Estimated by a model fitted to DFT

Calculations on cubic Laves phase PrPt2(110)/hexagonal HfB2(10-11) with ML-estimated r2SCAN+rVV10 yield a work of separation of 3.43 J m-2.

Calculations on P6/mmm TiB2(10-12) on P6/mmm ZrB2(10-11) with ML-estimated r2SCAN+rVV10 yield a work of separation of 3.43 J m-2.

With ML-estimated r2SCAN+rVV10, we obtain for Fm-3m TbTe(100) on R-3m B(11-20) (remark: this method failed a lab check: work of separation) a work of separation of 1.76 J m-2.

Calculations on L12 HfIr3(100)/hexagonal Ru(10-10) with ML-estimated r2SCAN+rVV10 yield a work of separation of 5.97 J m-2.

With ML-estimated r2SCAN+rVV10, we obtain for a film of Ce(001) on orthorhombic perovskite-structured CaZrO3(001) (remark: this method failed a lab check: a work of adhesion's change between two substrates) a work of separation of 1.62 J m-2.

Calculations on NiAl(110) on SiC(10−10) (4H structure) with ML-estimated r2SCAN+rVV10 (remark: this method failed its lab check) yield a work of separation of 2.55 J m-2.

With ML-estimated r2SCAN+rVV10, we obtain for a film of Sn(100) on CrB-structured YSi(010) (remark: this method has passed no lab check, and failed one on pairs that react) a work of separation of 1.75 J m-2.

Calculations on cubic NiAl(110)/cubic HfRu(100) with ML-estimated r2SCAN+rVV10 yield a work of separation of 4.07 J m-2.

With ML-estimated r2SCAN+rVV10, we obtain for tetragonal Sn(101)/fcc Cu(111) a work of separation of 2.09 J m-2.

With ML-estimated r2SCAN+rVV10, we obtain for orthorhombic Rb2PtS2(001)/cubic SrTe(100) a work of separation of 0.23 J m-2.

Calculations on P43212 Cu2S(102) on Fd-3m Ge(111) with ML-estimated r2SCAN+rVV10 yield a work of separation of 1.35 J m-2.

With ML-estimated r2SCAN+rVV10, we obtain for P4/mbm Nb3B2(100) on P63/mmc TiSe(10-10) a work of separation of 2.25 J m-2.

Calculations on rhombohedral MoB2(10-11)/cubic AcH2(111) with ML-estimated r2SCAN+rVV10 yield a work of separation of 2.31 J m-2.

With ML-estimated r2SCAN+rVV10, we obtain for hexagonal Hf(10-10)/tetragonal TiAl(101) a work of separation of 3.7 J m-2.

Calculations on hexagonal NbN(10-10)/hexagonal Hf3Al3C5(0001) with ML-estimated r2SCAN+rVV10 yield a work of separation of 3.51 J m-2.

Calculations on cubic HoTl(111)/tetragonal MgF2(101) with ML-estimated r2SCAN+rVV10 (remark: this method failed a lab check: work of separation) yield a work of separation of 0.99 J m-2.

Calculations on bcc K(100)/fcc Au(110) with ML-estimated r2SCAN+rVV10 yield a work of separation of 1.53 J m-2.

Calculations on hexagonal Zr5Ge3(10-10)/tetragonal Ti5Se4(100) with ML-estimated r2SCAN+rVV10 yield a work of separation of 1.69 J m-2.

Calculations on hexagonal MoN(11-20)/monoclinic ZrS3(001) with ML-estimated r2SCAN+rVV10 (remark: this method failed a lab check: work of separation) yield a work of separation of 1.21 J m-2.

With ML-estimated r2SCAN+rVV10, we obtain for cubic ScPt3(110)/cubic SrTl(100) a work of separation of 3.12 J m-2.

With ML-estimated r2SCAN+rVV10, we obtain for Cmcm BaPd(010) on Im-3 IrSb3(110) (remark: this method failed a lab check: work of separation) a work of separation of 1.64 J m-2.

With ML-estimated r2SCAN+rVV10, we obtain for cubic TiRu(100)/fergusonite GdNbO4(110) (remark: this method failed a lab check: work of separation) a work of separation of 2.35 J m-2.

With ML-estimated r2SCAN+rVV10, we obtain for orthorhombic ZrSi(001)/trigonal Ta2C(01-11) a work of separation of 3.21 J m-2.

Calculations on cubic YbHg(111)/hexagonal Ti(10-11) with ML-estimated r2SCAN+rVV10 yield a work of separation of 2.53 J m-2.